{"compound": "Au2 Bi1 Sb1 Se2", "space_group": "P21", "method": "ML-r²SCAN+rVV10", "average lattice thermal conductivity κ_L at 300 K without isotope scattering (Boltzmann transport equation, r2SCAN) [W/(m K)]": 1.36}